Estimated by a model fitted to DFT

ML-HSE06 predicts that a defect pair of substitutional Sc on the Hf site and a Zr vacancy in hafnium zirconate (Pc) (ordered alloy) (remark: shallow levels aren't counted) has a transition level above valence band (-1/-2) of 1.82 eV.
ML-estimated HSE06 predicts that a defect pair of substitutional Fe on the Al site and substitutional Y on the Al site in alpha-aluminium oxide (R-3c) (remark: shallow levels aren't counted) has a transition level above valence band (0/-1) of 4.2 eV.
ML-HSE06 gives a defect pair of interstitial Cl and interstitial F in 2H-tungsten(IV) selenide (remark: shallow levels aren't counted) a transition level above valence band (0/-1) of 1.43 eV.
surrogate HSE06 gives a defect pair of substitutional Fe on the Ga site and substitutional Y on the Ga site in gallium mononitride (remark: shallow levels aren't counted) a transition level above valence band (0/-1) of 2.7 eV.
surrogate HSE06 predicts that a defect pair of substitutional W on the Al site and an Al vacancy in aluminium arsenide (remark: shallow levels aren't counted) has a transition level above valence band (+2/+1) of 0.33 eV.
ML-estimated HSE06 gives Pt on Si's site next to interstitial Ni in diamond cubic Si (Fd-3m) (remark: shallow levels aren't counted) a transition level above valence band (0/-1) of 0.82 eV.
ML-predicted HSE06 gives Au on Si's site next to Cl on C's site in 4H-SiC (P63mc) (remark: shallow levels aren't counted) a transition level above valence band (0/-1) of 2.27 eV.
ML-HSE06 predicts that a defect pair of interstitial Fe and interstitial Li in aluminium nitride (remark: shallow levels aren't counted) has a transition level above valence band (+3/+2) of 0.7 eV.
ML-predicted HSE06 predicts that a defect pair of substitutional In on the Zr site and interstitial Cu in monoclinic zirconium oxide (P2<sub>1</sub>/c) (remark: shallow levels aren't counted) has a transition level above valence band (+2/+1) of 0.65 eV.
ML-estimated HSE06 gives a defect pair of substitutional Hf on the Be site and substitutional La on the Be site in α-beryllium monoxide (remark: shallow levels aren't counted) a transition level above valence band (+1/0) of 7.5 eV.
ML-HSE06 gives a defect pair of substitutional Na on the Ga site and interstitial Cu in β-gallia (C2/m) (remark: shallow levels aren't counted) a transition level above valence band (+1/0) of 0.93 eV.
ML-estimated HSE06 predicts that a defect pair of substitutional F on the O site and substitutional Mg on the Ga site in indium gallium zinc oxide (P2/m) (ordered alloy) (remark: shallow levels aren't counted) has a transition level above valence band (+1/0) of 0.05 eV.
surrogate HSE06 predicts that a defect pair of substitutional Y on the Hf site and interstitial N in m-hafnium dioxide (remark: shallow levels aren't counted) has a transition level above valence band (-1/-2) of 2.86 eV.
surrogate HSE06 gives a defect pair of substitutional Cd on the La site and substitutional Cl on the O site in hexagonal lanthanum(III) oxide (remark: shallow levels aren't counted) a transition level above valence band (0/-2) of 4.91 eV.
ML-predicted HSE06 predicts that a defect pair of substitutional Ag on the Si site and substitutional Sn on the Si site in α-quartz silicon(IV) oxide (P3<sub>2</sub>21) (remark: shallow levels aren't counted) has a transition level above valence band (-1/-2) of 3.42 eV.
estimated HSE06 gives a defect pair of Te at a substitutional site and interstitial C in germanium (remark: shallow levels aren't counted) a transition level above valence band (+2/+1) of 0.2 eV.
surrogate HSE06 predicts that a defect pair of substitutional Mo on the B site and substitutional Sn on the B site in hexagonal boron nitride (remark: shallow levels aren't counted) has a transition level above valence band (0/-1) of 4.13 eV.
ML-HSE06 predicts that a defect pair of substitutional In on the Si site and substitutional Sn on the Si site in zirconium(IV) silicate (I4<sub>1</sub>/amd) (remark: shallow levels aren't counted) has a transition level above valence band (-1/-2) of 6.18 eV.
ML-estimated HSE06 predicts that a defect pair of substitutional Mo on the Si site and interstitial vanadium in hafnium(IV) silicate (I4<sub>1</sub>/amd) (remark: shallow levels aren't counted) has a transition level above valence band (+4/+3) of 2.14 eV.
ML-predicted HSE06 gives N on As's site next to P on Ga's site in zinc-blende GaAs (F-43m) (remark: shallow levels aren't counted) a transition level above valence band (+2/+1) of 0.25 eV.
ML-HSE06 predicts that Ge on Si's site next to Te on N's site in β-Si3N4 (P63/m) (remark: shallow levels aren't counted) has a transition level above valence band (+2/+1) of 0.38 eV.
estimated HSE06 predicts that a defect pair of substitutional Ca on the Sn site and substitutional W on the Sn site in cassiterite (tin(IV) oxide) (remark: shallow levels aren't counted) has a transition level above valence band (+2/+1) of 0.07 eV.
ML-predicted HSE06 predicts that a defect pair of substitutional Na on the In site and substitutional S on the O site in bixbyite indium sesquioxide (Ia-3) (remark: shallow levels aren't counted) has a transition level above valence band (+2/0) of 1.79 eV.
estimated HSE06 predicts that a defect pair of substitutional B on the Ga site and substitutional P on the Ga site in CuAu-I ordered GaInAs<sub>2</sub> (ordered alloy) (remark: shallow levels aren't counted) has a transition level above valence band (+1/0) of 0.51 eV.